Read every value below as a machine-learned estimate of what the stated method would give, not as a calculation or measurement. Some random noise has been added.

Estimated binding energy (positive if they attract) (between neutral defects) for H on O's site next to interstitial Au in cubic Sc2O3 (Ia-3) (ML-HSE06): 1.67 eV.
Note that the ML-r2SCAN dopant segregation energy (best interface site relative to the semiconductor interior, negative if the interface is preferred) for the Te-on-Si substitution at the Si(100) face beneath a layer of Lu5Si3 (remark: an idealized interface) is -2.13 eV.
Result for the Cr(110)/Y2O3(110) (bixbyite type) boundary decorated with C at 0.25 monolayer coverage (remark: this method failed a lab check: a work of adhesion's change between two substrates), ML-r²SCAN+rVV10 level, separation energy per unit area (after relaxation, impurity kept on the side that minimizes the energy): 1.1 J/m².
The ML-HSE06 number for the binding energy for neutral defects (> 0 is attractive) of a sodium–carbon defect pair (Na$_{\mathrm{i}}$–C$_{\mathrm{i}}$) in quartz-type GeO$_{2}$ is about 3.37 eV.
